# Values estimated by a neural network for materials that may not exist (not calculations)

When Cu on the Hg site (Cu<sub>Hg</sub>) in HgLa<sub>2</sub>S<sub>4</sub> (Pnma) is calculated with ML-HSE06 (remark: further charges may be stable), the (+/0) charge transition level above the VBM is 0.4 eV. When S on the N site (S<sub>N</sub>) in MgCN<sub>2</sub> (P6<sub>3</sub>/mmc) is calculated with ML-HSE06 (remark: further charges may be stable), the (+/0) charge transition level above the VBM is 2.8 eV.